Task: estimate the ML model of the study of a defect (r2SCAN, against HSE06's band edges) result for a H interstitial defect in strontium orthoborate in Pnnm, orthorhombic (remark: further charges may be stable).
Answer: defect's formation energy in mid-gap, under the growth that favours it 1.41 eV

Q: What does an ML model of the study of a defect (r2SCAN+rVV10, against HSE06's band edges, with one trapped carrier's self-interaction removed) give for F substituting for Te in ZnCd$_{4}$Te$_{5}$ in R3m, rhombohedral (remark: further charges may be stable)?
A: The defect's formation energy in mid-gap, under the growth that favours it is 1.35 eV.

Task: estimate the ML-r2SCAN with HSE06 band edges result for interstitial Zn in CaGa2O4 in Pna21 (in the growth that favours it most) (remark: further charges may be stable).
Answer: formation energy with Fermi level in mid gap -0.11 eV

Task: estimate the ML model of the study of a defect (r2SCAN, against HSE06's band edges) result for F substituting for S in Pu$_{3}$HfCa$_{4}$S$_{12}$ in R3, rhombohedral (remark: further charges may be stable).
Answer: defect's formation energy in mid-gap, under the growth that favours it 0.35 eV

Q: What does an ML model of the study of a defect (r2SCAN+rVV10, against HSE06's band edges) give for a H interstitial defect in germanium phosphide in C2/m, monoclinic (remark: further charges may be stable)?
A: The defect's formation energy in mid-gap, under the growth that favours it is 1.54 eV.

Task: estimate the ML-r2SCAN with HSE06 band edges result for the F vacancy in InSe$_{2}$O$_{5}$F in C222$_{1}$, orthorhombic (under the most favorable growth conditions for the defect) (remark: further charges may be stable).
Answer: formation energy with Fermi level in mid gap 0.90 eV

Q: What does an ML model of the study of a defect (r2SCAN+rVV10, against HSE06's band edges) give for Al substituting for Sn in SnMgAsP in I2$_{1}$2$_{1}$2$_{1}$, orthorhombic (remark: further charges may be stable)?
A: The defect's formation energy in mid-gap, under the growth that favours it is 0.66 eV.

Task: estimate the ML-r2SCAN+rVV10 with HSE06 band edges result for Mg on Cu's site in AgCuCdGeSe4 in I-4 (in the growth that favours it most) (remark: further charges may be stable).
Answer: formation energy with Fermi level in mid gap 0.31 eV